Estimates from a network trained on simulations for real and hypothetical materials.

Sr3V2O8 (0001) grown on Sr3P2O8 (01-12) by ML-r2SCAN+rVV10 (remark: this method failed a lab check) -> work of separation 1.1 J/m²
hexagonal NbN (10-11) grown on ZnAl2Te4 (100) by ML-r2SCAN+rVV10 (remark: this method failed a lab check) -> work of separation 1.7 J/m²
Ba3SiO5 (001) grown on Sr2Si (001) by ML-r2SCAN+rVV10 (remark: this method failed a lab check) -> work of separation 1.1 J/m²
AgTaF6 (102) grown on Ba2ZnSb2 (010) by ML-r2SCAN+rVV10 (remark: this method failed a lab check) -> work of separation 1.1 J/m²
Cu (100) grown on NaMgF3 (010) by ML-r2SCAN+rVV10 (remark: this method failed a lab check) -> work of separation 0.6 J/m²
TiTc (110) grown on LiH (100), lattice match 2 by ML-r2SCAN+rVV10 (remark: this method failed a lab check) -> work of separation 1.5 J/m²
Cs2GeF6 (111) grown on Ca4P2O (001) by ML-r2SCAN+rVV10 (remark: this method failed a lab check) -> work of separation 0.4 J/m²
V8N (110) grown on WC (10-10) by ML-r2SCAN+rVV10 (remark: this method failed a lab check) -> work of separation 6.4 J/m²
P63/mmc Ti(0001) on Pnma Ni2Ge(001) by ML-r2SCAN+rVV10 (remark: this method failed a lab check) -> work of separation 4.8 J/m²
MoSe2 (0001) grown on rhombohedral Al2O3 (0001), lattice match 2 by ML-r2SCAN+rVV10 (remark: this method failed a lab check) -> work of separation 0.5 J/m²
TiW (111) [bcc (111)] grown on As (0001) by ML-r2SCAN+rVV10 (remark: this method failed a lab check) -> work of separation 3.4 J/m²
V8N (100) grown on Bi2O2Se (112) by ML-r2SCAN+rVV10 (remark: this method failed a lab check) -> work of separation 3.6 J/m²
WSi2 (101) grown on Pt6Si5 (001) by ML-r2SCAN+rVV10 (remark: this method failed a lab check) -> work of separation 3.2 J/m²
P-3m1 MgCl2(0001) on I4/mcm Hf2Si(101) by ML-r2SCAN+rVV10 (remark: this method failed a lab check) -> work of separation 0.4 J/m²
NbIr3 (100) grown on CsF (110), lattice match 2 by ML-r2SCAN+rVV10 (remark: this method failed a lab check) -> work of separation 0.9 J/m²
RbBr (100) grown on Sr4As2O (001) by ML-r2SCAN+rVV10 (remark: this method failed a lab check) -> work of separation 0.5 J/m²
c-BN (100) grown on hexagonal GaN (0001)B, lattice match 3 by ML-r2SCAN+rVV10 (remark: this method failed a lab check) -> work of separation 5.1 J/m²
KO (110) grown on Rb2PtCl6 (100) by ML-r2SCAN+rVV10 (remark: this method failed a lab check) -> work of separation 0.3 J/m²
tetragonal ZrO2 (101) grown on BaNiO3 (10-10) by ML-r2SCAN+rVV10 (remark: this method failed a lab check) -> work of separation 0.7 J/m²
YPd3 (100) grown on Cu2CdGeTe4 (001) by ML-r2SCAN+rVV10 (remark: this method failed a lab check) -> work of separation 1.9 J/m²
XeF3 (010) grown on ZnSnAs2 (110), lattice match 2 by ML-r2SCAN+rVV10 (remark: this method failed a lab check) -> work of separation 1.8 J/m²
Li2PdO2 (011) grown on PtS (101) by ML-r2SCAN+rVV10 (remark: this method failed a lab check) -> work of separation 0.9 J/m²
LiF (100) grown on InVO4 (010) by ML-r2SCAN+rVV10 (remark: this method failed a lab check) -> work of separation 0.4 J/m²
LiF (100) grown on CaPdF6 (01-12) by ML-r2SCAN+rVV10 (remark: this method failed a lab check) -> work of separation 0.4 J/m²